Properties predicted by machine learning (not simulated directly)

compound, symmetry, method, result
hafnium vanadium nitride (Hf3VN4), Pm-3m, ML-DFT (r2SCAN), mean linear thermal expansion at 300 K 6.0 ppm/K
Zr3Sb14C9I7Cl2, Pm, "ML-r²SCAN, quasi-harmonic to first order", mean linear thermal expansion at 300 K by r2SCAN 13.7 10⁻⁶/K
intermetallic Mg3Mo2Zn18, Pm, ML-DFT (r2SCAN), mean linear thermal expansion at 300 K 18.2 ppm/K
strontium niobium oxide (SrNbO4), P-1, ML-DFT (r2SCAN), mean linear thermal expansion at 300 K 7.8 ppm/K
intermetallic Hf2Bi, I4/mmm, ML-DFT (r2SCAN), mean linear thermal expansion at 300 K 9.4 ppm/K
titanium gadolinium nitride (Ti3GdN2), P63/mmc, ML-DFT (r2SCAN), mean linear thermal expansion at 300 K 7.1 ppm/K
intermetallic Zr2Rh, P42/mnm, "ML-r²SCAN, quasi-harmonic to first order", mean linear thermal expansion at 300 K by r2SCAN 7.3 10⁻⁶/K
MoNbInC, P-6m2, "ML-r²SCAN, quasi-harmonic to first order", mean linear thermal expansion at 300 K by r2SCAN 7.4 10⁻⁶/K
HgBeSe2, P2/m, ML-DFT (r2SCAN), mean linear thermal expansion at 300 K 10.3 ppm/K
scandium bismuth oxide (ScBiO3), R3c, ML-DFT (r2SCAN), mean linear thermal expansion at 300 K 6.9 ppm/K
Hf3Sc8Ta4Rh6C3, P-3m1, ML-DFT (r2SCAN), mean linear thermal expansion at 300 K 7.5 ppm/K
manganese germanide (MnGe), P4/mmm, ML-DFT (r2SCAN), mean linear thermal expansion at 300 K 23.2 ppm/K